1. PtSb on Ge(110): ML-r²SCAN with HSE06 band edges (remark: this method failed a lab check) Schottky barrier height for electrons 0.68 eV
2. PtBi2 on AlGaN2(0001): ML-r²SCAN with HSE06 band edges (remark: this method failed a lab check) Schottky barrier height for electrons 1.48 eV
3. film of TaIr₃ on SiGe(110): ML-r²SCAN with HSE06 band edges (remark: this method failed a lab check) Schottky barrier height for electrons 0.72 eV
4. film of CoSn₂ on 6H-SiC(0001̄): ML-r²SCAN with HSE06 band edges (remark: this method failed a lab check) Schottky barrier height for electrons 1.39 eV
5. film of Nb₃Au₂ on CdS(0001̄): ML-r²SCAN with HSE06 band edges (remark: this method failed a lab check) Schottky barrier height for electrons 0.45 eV
6. Ta2AlC on O-terminated diamond(110): ML-r²SCAN with HSE06 band edges (remark: this method failed a lab check) Schottky barrier height for electrons 3.47 eV
7. film of Cr₃Ge on H-terminated diamond(111): ML-r²SCAN with HSE06 band edges (remark: this method failed a lab check) Schottky barrier height for electrons 4.81 eV
8. film of Ti₃Au on AlGaAs₂(001): ML-r²SCAN with HSE06 band edges (remark: this method failed a lab check) Schottky barrier height for electrons 0.79 eV
9. ScRh on AlSb(001): ML-r²SCAN with HSE06 band edges (remark: this method failed a lab check) Schottky barrier height for electrons 0.92 eV
10. film of ZrRh₃ on Si(110): ML-r²SCAN with HSE06 band edges (remark: this method failed a lab check) Schottky barrier height for electrons 0.59 eV
11. V3Rh on Si(110), with segregated Se: ML-r²SCAN with HSE06 band edges (remark: this method failed a lab check) Schottky barrier height for electrons 0.44 eV
12. film of ScB₁₂ on ZnO(101̄0): ML-r²SCAN with HSE06 band edges (remark: this method failed a lab check) Schottky barrier height for electrons -0.28 eV